Properties predicted by machine learning for real and hypothetical materials (not calculations)

ML-r2SCAN+rVV10 with HSE06 band edges run on NiAl(110)/TlInS2(0001) (remark: this method failed a lab check) finished: electron Schottky barrier = 0.24 eV
an ML model of a dielectric-dependent hybrid+SOC run on NaNbO3/LaAl0.75Lu0.25O3 on LaAl0.75Lu0.25O3(001) (remark: this method failed a lab check) finished: conduction band offset ΔEc (positive if lower in the first layer) = 2.85 eV
ML-r2SCAN with HSE06 band edges run on Ca3SiO (#74), substitutional aluminum impurity at the silicon site (Al_Si), in the growth that favours it most (remark: further charges may be stable) finished: energy of defect formation with the Fermi level at the gap centre = 0.41 eV
ML-DFT (r2SCAN) run on SiSc4Se8 (#81) finished: clamped-ion permittivity ε∞ computed with the r2SCAN functional = 8.1